Approximate values from a learned model for known or invented materials (not first-principles results):

the molybdenum disulfide monolayer/ruthenium(0001) interface was studied in ML-r²SCAN+rVV10 with HSE06 band edges (remark: this method failed a lab check), where its electron Schottky barrier equals 0.74 eV.
C17H11BrN2 [P-1] was studied in ML-r2SCAN, where its hole mass equals 6.9 m₀.
Within ML-HSE06, Ga1 S3 Sc1 [Cmc2_1, no. 36] is found to have a predicted electronic band gap of 2.74 eV.
Within ML-r²SCAN+rVV10, glassy Se68Sb17Te15 (remark: a learned potential made the glass) is found to have a modulus of elasticity in tension of 17.0 GPa.
Within ML-r²SCAN+rVV10 with HSE06 band edges, S on O's site in WO(As2O7) [C2/m] (remark: further charges may be stable) is found to have a (1+/0) level relative to the valence band maximum of 1.71 eV.
Pd and Ge on each other's sites in Ge3 Pd2 Sc3 [Cmcm, no. 63] (charge: 0) was studied in ML-r2SCAN, where its formation energy of a pair of neighbouring anti-site defects equals 1.12 eV.
Within ML-r2SCAN, Bi1 O11 Th2 Y1 Zr2 [P-1, no. 2] is found to have a shear modulus μ of 76 GPa.
the amorphous Ti0.9Ca0.1O1.9/gallium nitride interface was studied in ML-r²SCAN with hybrid band edges (remark: a learned potential made the glass; this method failed a lab check), where its electron tunneling barrier equals 0.72 eV.
a film of Re3Ti on amorphous zirconia, with 4.5 interfacial O atoms per nm² was studied in ML-r2SCAN (remark: a learned potential made the glass), where its work of separation W_sep without relaxation equals 3.72 J/m2.
Within ML-r2SCAN, B2 Co5 V3 [P4/mbm, no. 127] is found to have a ΔHf of -0.28 eV/atom.
Within ML-r²SCAN with HSE06 band edges, a Ga_P center in Al1 As2 Ga5 P4 [C2, no. 5] (growth conditions most conducive to defect formation) (remark: further charges may be stable) is found to have a formation energy with the Fermi level at midgap of 1.61 eV.
Ni38 O40 Te1 [Cm, no. 8] (300 K) was studied in ML-r²SCAN+U+rVV10, where its κ_lat without phonon-isotope scattering equals 15.3 W/(m K).